We used a machine-learned model to estimate what the named method would give for every value below; these are not calculations or measurements. Some random noise has been added.

Estimated dopant segregation energy (best interface site relative to the semiconductor interior, negative if the interface is preferred) for an extra Cu atom between lattice sites at the junction of MnSi and SiGe(001) (remark: an idealized interface) (surrogate r2SCAN): -1.41 eV.
For the pair binding strength (energy by which the neutral pair lies below its separate neutral constituents) of one N atom in place of a host O atom in the first coordination shell of the S_i defect in MgO (Fm-3m), surrogate HSE06 yields 0.54 eV.
The vacancy-dopant cluster binding energy (amount by which the neutral cluster lies below all its isolated neutral parts) obtained with surrogate HSE06 for a vacancy whose nearest neighbours include four In in germanium is 4.0 eV.
System: Sb(0001) on Mo-ended cubic perovskite-type SrMoO3(001) with 7.2 O atoms per square nanometre between them (remark: not checked against measurements); functional: surrogate r2SCAN; relaxed work of separation (impurity left on the energetically preferred surface): 0.4 J/m2.
For interstitial Sc placed at the Mo3Ga-on-Si(110) interface (remark: an idealized interface), the interface segregation energy (referenced to the dopant inside the semiconductor, negative if the best interface site attracts it) at the surrogate r2SCAN level of theory is -2.0 eV.
Surrogate r2SCAN+rVV10 predicts the work of separation (relaxed separated slabs minus the joined interface, per unit area, with the impurity on its preferred side) for TiAl(101) on rutile-type IrO2(100) with F at an areal density of 9.9 nm^-2 where the two meet (remark: this method has passed no lab check, and failed one on pairs that react) to be 3.70 J/m².
The surrogate r2SCAN+rVV10 data give the relaxed interfacial work of separation for an interface holding an amount of P equivalent to 1/2 ML between Al(001) and ZrO2(100) (polar orthorhombic hafnia structure) (remark: this method failed a lab check: a work of adhesion's change between two substrates) as 0.6 J/m2.
Question: For the Li_i defect next to the Mn interstitial in SiGe, ordered as zinc blende (the real alloy is random), what is the pair stabilization energy (energy saved by combining two neutral defects into a neutral complex) in surrogate HSE06? Answer: 1.0 eV.
Using surrogate r2SCAN+rVV10, we find that the relaxed work of separation (impurity left on the energetically preferred surface) for FeB-type TiB(210) coated with Cr(110), with Cl at 6.4 atoms per nm² at the boundary (remark: this method has passed no lab check, and failed one on pairs that react) is 0.49 J/m².
The pair binding energy that surrogate HSE06 assigns to B at a site normally held by Sn immediately neighbouring interstitial Co in rutile SnO2 (remark: all defects neutral) is about 4.58 eV.
Result for Ru occupying one Si site directly beside W on the Ge sublattice in SiGe, ordered as zinc blende (the real alloy is random), surrogate HSE06 level, neutral binding energy (referenced to the two isolated neutral defects, positive if pairing is favoured): 1.5 eV.
The surrogate r2SCAN dopant segregation energy (positive if the dopant prefers the semiconductor interior to every interface site) for Sc at an interstitial site at the interface of Mo3Ge on Si(001) (remark: an idealized interface) is -3.3 eV.
With surrogate HSE06, the binding energy (drop in energy from two distant neutral defects to one neutral pair) for a single H interstitial adjacent to a single La atom replacing Zn in InGaZnO4 (P2/m) is 0.16 eV.
Turning to the Co interstitial attached to the vacancy-dopant cluster Bi2V in silicon, the surrogate HSE06 sequential binding energy (energy with which the preformed neutral cluster holds one further neutral interstitial) amounts to about 2.2 eV.
The defect-pair binding energy (all species neutral, positive for attraction) obtained with surrogate HSE06 for La2O3 with the Re_La substitutional defect sitting right next to a vacancy on the La sublattice is 1.4 eV.
